1. monoclinic Y6Ag6Te2Se9S (space group Cm, No. 8): ML-r²SCAN (remark: without LO-TO splitting) highest optical phonon frequency at Γ 241 cm⁻¹
2. Cd2CoNpO6 (space group P42/m): ML-r2SCAN+U estimated energy band gap 1.38 eV
3. Tl(0001) on CaWO4(001) (scheelite structure): ML-r2SCAN+rVV10 with HSE06 band edges n-type Schottky barrier 0.81 eV
4. β-Al0.75Ga1.25O3/β-AlGaO3 on β-Al1.25Ga0.75O3(010): an ML model of a dielectric-dependent hybrid + SOC (remark: this method failed a lab check) valence band offset ΔEv (positive if lower in β-AlGaO3) 0.03 eV
5. chalcopyrite silver aluminum telluride: ML-r²SCAN mean linear CTE at room temperature 7.3 ppm/°C
6. orthorhombic Bi2TeO6 (space group Pca21, No. 29), temperature: 300 K: ML-r²SCAN lattice thermal conductivity without isotope scattering 2.26 W/m·K
7. melt-quenched amorphous Si0.44Ta0.29Zr0.27O1.988N0.105: ML-r2SCAN+rVV10 (remark: a learned potential made the glass) density 4.78 g/cm³
8. triclinic Cs2AgEuF6 (space group P-1, No. 2): ML-r²SCAN enthalpy of formation -3.01 eV/atom
9. (10-11)-oriented rhombohedral trinickel phosphide surface (space group R-3, No. 148): ML-RPBE ΔE_N (RPBE) 0.65 eV
10. triclinic YCrIn2 (space group P-1, No. 2): ML-r²SCAN plasma frequency 2.37 eV
11. monoclinic IrSrSe2 (space group C2/m, No. 12): ML-HSE estimated energy band gap 0.39 eV
12. hexagonal K2BaTe2 (space group P-62m, No. 189): ML-r2SCAN+rVV10 enthalpy of formation -1.54 eV/atom
13. rhombohedral RbDyS2(11-20)/tetragonal HgCdTe2(001) [zincblende (100)] heterointerface: ML-r2SCAN+rVV10 with HSE06 band edges (remark: 4f levels left out) valence band offset ΔEv (positive if lower in HgCdTe2) -1.14 eV
14. hexagonal NaScSiO4 (space group P63, No. 173): ML-HSE estimated energy band gap 6.33 eV
15. amorphous W61Al39: ML-r²SCAN (remark: a learned potential made the glass) density 12.98 g/cm³
16. LaNi3B2 (space group P6/mmm): ML-PBEsol + SOC room-temperature resistivity 38.1 μΩ-cm